Machine-learning estimates, not calculations

estimated r2SCAN+rVV10 run on Na(111) (Im-3m)/ZrH2(101) (I4/mmm) junction finished: separation work = 0.7 J/m^2
estimated r2SCAN+rVV10 run on Cmcm HfSi2(021) on P63/mmc MnAs(10-11) finished: separation work = 1.9 J/m^2
estimated r2SCAN+rVV10 run on ZrS3(001) (P21/m)/AgCl(100) (Fm-3m) junction finished: separation work = 0.4 J/m^2
estimated r2SCAN+rVV10 run on TiN(100) (Fm-3m)/CuBSe2(110) (I-42d) junction (remark: this method failed a lab check: work of separation) finished: separation work = 0.6 J/m^2
estimated r2SCAN+rVV10 run on Zr2Si(211) (I4/mcm)/Os(10-10) (P63/mmc) junction finished: separation work = 5.3 J/m^2
estimated r2SCAN+rVV10 run on ScGe(111) (Cmcm)/YAg(100) (Pm-3m) junction finished: separation work = 2.1 J/m^2
estimated r2SCAN+rVV10 run on ZrN(100) (Fm-3m)/BiScO3(010) (Cc) junction (remark: this method failed a lab check: work of separation) finished: separation work = 2.5 J/m^2
estimated r2SCAN+rVV10 run on Zr2Si(101) (I4/mcm)/Hf(10-10) (P63/mmc) junction finished: separation work = 3.5 J/m^2
estimated r2SCAN+rVV10 run on RuO2(110) (P42/mnm)/CaCd2Sb2(01-11) (P-3m1) junction (remark: this method failed a lab check: work of separation) finished: separation work = 1.6 J/m^2
estimated r2SCAN+rVV10 run on LaSe(100) (Fm-3m)/SrNbO3(010) (Pnma) junction finished: separation work = 1.3 J/m^2
estimated r2SCAN+rVV10 run on NbP(103) (I41md)/WSe2(0001) (P63/mmc) junction (remark: this method failed a lab check: work of separation) finished: separation work = 0.4 J/m^2
estimated r2SCAN+rVV10 run on I4/mmm Sr2TiO4(001) on P42/mnm TiO2(110) finished: separation work = 0.6 J/m^2
estimated r2SCAN+rVV10 run on Fm-3m BaO(100) on F-43m AlSb(110) finished: separation work = 0.5 J/m^2
estimated r2SCAN+rVV10 run on Ni2Ge(001) (Pnma)/TiSi2(021) (Cmcm) junction finished: separation work = 3.8 J/m^2
estimated r2SCAN+rVV10 run on Hf3AlN(001) (Cmcm)/Pd2Si(11-21) (P-62m) junction finished: separation work = 3.6 J/m^2
estimated r2SCAN+rVV10 run on Fd-3m YPt2(110) on P6/mmm ZrB2(0001) finished: separation work = 4.3 J/m^2